Machine-learning estimates, not calculations

ML-estimated HSE06 predicts that a Na atom occupying a Ga site beside an Al_Ga substitution in zinc-blende GaAs (F-43m) (remark: shallow levels aren't counted) has a ε(-1/-2) − E_V of 0.35 eV. ML-HSE06 gives substitutional Ti on the Hf site and one Be atom in place of a host Hf atom side by side in polar orthorhombic HfO2 (remark: shallow levels aren't counted) a ε(+2/+1) referenced to the valence band edge of 0.46 eV. ML-predicted HSE06 gives a Ge_Si substitution next to an O_Si substitution in zinc-blende SiC (remark: shallow levels aren't counted) a +1/0 level relative to the VBM of 1.2 eV. estimated HSE06 gives the F-on-O substitution paired with one N atom in an interstitial position at nearest-neighbour distance in α-quartz SiO2 (remark: shallow levels aren't counted) a E(+2/+1) − E_VBM of 0.58 eV. surrogate HSE06 predicts that the Ta_Ga-Co_i complex in In0.5Ga0.5As, with In and Ga in alternate (001) planes (the real alloy is mostly random) (remark: shallow levels aren't counted) has a (+3/+2) level measured from the valence band maximum of 0.03 eV. surrogate HSE06 gives the W_Hf-Fe_i pair in hafnon, HfSiO4 (remark: shallow levels aren't counted) a ε(0/-1) above the valence band maximum of 5.32 eV. ML-predicted HSE06 gives the As_Zr-Ta_Zr pair in Hf0.5Zr0.5O2 in hafnia's polar orthorhombic form, with Hf and Zr in alternate (001) planes (remark: shallow levels aren't counted) a E(-4/-6) − E_VBM of 5.56 eV. estimated HSE06 predicts that the Br_Te-Te_i pair in zinc-blende ZnTe (remark: shallow levels aren't counted) has a +1/0 ionization level above the VBM of 2.03 eV. ML-HSE06 gives aluminum replacing a silicon atom paired with gallium at an oxygen site in orthorhombic Si2N2O (remark: shallow levels aren't counted) a thermodynamic charge transition level (0/-1) from the valence band of 3.54 eV. ML-estimated HSE06 gives a complex of O on the Mg site and Zn in place of one Mg atom in rock-salt MgO (remark: shallow levels aren't counted) a thermodynamic charge transition level (-2/-3) from the valence band of 5.9 eV. ML-estimated HSE06 predicts that the Cl_i defect with Hf occupying one Al site as its nearest neighbour in rhombohedral LaAlO3 (R-3c) (remark: shallow levels aren't counted) has a E(+2/+1) − E_VBM of 1.89 eV. ML-HSE06 predicts that a complex of substitutional beryllium on the silicon sublattice and rhenium on the silicon site in β-Si3N4 (remark: shallow levels aren't counted) has a -2/-3 ionization level above the VBM of 5.27 eV.